{"formula": "AgSc2YO", "sg": "P4/mmm, tetragonal", "xc": "ML-r2SCAN", "cohesive energy including spin-orbit coupling [eV per atom]": 5.03}
{"formula": "In5AgY6", "sg": "C2/m, monoclinic", "xc": "ML-r²SCAN+rVV10", "cohesive energy including spin-orbit coupling [eV per atom]": 4.01}
{"formula": "Ti8PbSi15O48", "sg": "P1, triclinic", "xc": "ML-r2SCAN", "cohesive energy including spin-orbit coupling [eV per atom]": 6.41}
{"formula": "BiDyTe", "sg": "I-4c2, tetragonal", "xc": "ML-r²SCAN+rVV10", "cohesive energy including spin-orbit coupling [eV per atom]": 4.02}
{"formula": "YPd2La3", "sg": "Cmmm, orthorhombic", "xc": "ML-r2SCAN", "cohesive energy including spin-orbit coupling [eV per atom]": 4.54}
{"formula": "NbTcO2F8", "sg": "P21/c, monoclinic", "xc": "ML-r²SCAN+rVV10", "cohesive energy including spin-orbit coupling [eV per atom]": 4.84}
{"formula": "ZnSr2NP", "sg": "P21/m, monoclinic", "xc": "ML-r²SCAN+rVV10", "cohesive energy including spin-orbit coupling [eV per atom]": 3.76}
{"formula": "SnGeP", "sg": "Cmcm, orthorhombic", "xc": "ML-r²SCAN+rVV10", "cohesive energy including spin-orbit coupling [eV per atom]": 3.50}
{"formula": "Rh4Co2Fe3", "sg": "C2, monoclinic", "xc": "ML-r2SCAN", "cohesive energy including spin-orbit coupling [eV per atom]": 4.99}
{"formula": "Si3Te2Pd3RuO18", "sg": "P63mc, hexagonal", "xc": "ML-r2SCAN", "cohesive energy including spin-orbit coupling [eV per atom]": 4.69}
{"formula": "MgTe3", "sg": "Pnma", "xc": "ML-r²SCAN+rVV10", "cohesive energy including spin-orbit coupling [eV per atom]": 2.58}
{"formula": "HfCu2CO6", "sg": "Fm-3m, cubic", "xc": "ML-r2SCAN", "cohesive energy including spin-orbit coupling [eV per atom]": 5.60}
{"formula": "BiSb2AsW2", "sg": "Imm2", "xc": "ML-r2SCAN", "cohesive energy including spin-orbit coupling [eV per atom]": 3.96}
{"formula": "IrRh6Ga", "sg": "Fm-3m, cubic", "xc": "ML-r2SCAN", "cohesive energy including spin-orbit coupling [eV per atom]": 5.26}
{"formula": "MgBeSe2", "sg": "P2/m", "xc": "ML-r²SCAN+rVV10", "cohesive energy including spin-orbit coupling [eV per atom]": 3.79}
{"formula": "AuCuHf", "sg": "P4/nmm, tetragonal", "xc": "ML-r2SCAN", "cohesive energy including spin-orbit coupling [eV per atom]": 4.89}
{"formula": "CaAg2Pd6", "sg": "C2/m, monoclinic", "xc": "ML-r2SCAN", "cohesive energy including spin-orbit coupling [eV per atom]": 3.91}
{"formula": "Pt6Ru6Fe9Ti3La10", "sg": "P2, monoclinic", "xc": "ML-r2SCAN", "cohesive energy including spin-orbit coupling [eV per atom]": 5.25}
{"formula": "AuGaIr2", "sg": "P4/mmm", "xc": "ML-r2SCAN", "cohesive energy including spin-orbit coupling [eV per atom]": 4.83}
{"formula": "BiSb3W2S2", "sg": "C2/m, monoclinic", "xc": "ML-r2SCAN", "cohesive energy including spin-orbit coupling [eV per atom]": 3.96}
{"formula": "Ru4Co2AlSc", "sg": "P-1, triclinic", "xc": "ML-r2SCAN", "cohesive energy including spin-orbit coupling [eV per atom]": 5.40}
{"formula": "AgAu4Ga2", "sg": "P63/mmc", "xc": "ML-r2SCAN", "cohesive energy including spin-orbit coupling [eV per atom]": 3.33}
{"formula": "ZnCu2Te3", "sg": "P21/m, monoclinic", "xc": "ML-r²SCAN+rVV10", "cohesive energy including spin-orbit coupling [eV per atom]": 2.92}
{"formula": "Au2Zn15La6N10O", "sg": "P42/m, tetragonal", "xc": "ML-r2SCAN", "cohesive energy including spin-orbit coupling [eV per atom]": 3.80}
{"formula": "AuCa4", "sg": "Pm-3m, cubic", "xc": "ML-r2SCAN", "cohesive energy including spin-orbit coupling [eV per atom]": 2.70}
{"formula": "GaSc6F2Se3", "sg": "C2/m, monoclinic", "xc": "ML-r2SCAN", "cohesive energy including spin-orbit coupling [eV per atom]": 4.93}
{"formula": "Ni9TaY2", "sg": "P4/mmm, tetragonal", "xc": "ML-r2SCAN", "cohesive energy including spin-orbit coupling [eV per atom]": 4.98}
{"formula": "Bi3Sr6SbTe2", "sg": "C2/m, monoclinic", "xc": "ML-r²SCAN+rVV10", "cohesive energy including spin-orbit coupling [eV per atom]": 3.46}
{"formula": "BiZr2Sb", "sg": "Pbcm, orthorhombic", "xc": "ML-r2SCAN", "cohesive energy including spin-orbit coupling [eV per atom]": 4.50}
{"formula": "BeCa2As2", "sg": "P-6, hexagonal", "xc": "ML-r²SCAN+rVV10", "cohesive energy including spin-orbit coupling [eV per atom]": 3.97}
{"formula": "IrMo3Ti4", "sg": "Pmmm, orthorhombic", "xc": "ML-r2SCAN", "cohesive energy including spin-orbit coupling [eV per atom]": 5.60}
{"formula": "CuScSi", "sg": "P63mc, hexagonal", "xc": "ML-r2SCAN", "cohesive energy including spin-orbit coupling [eV per atom]": 4.86}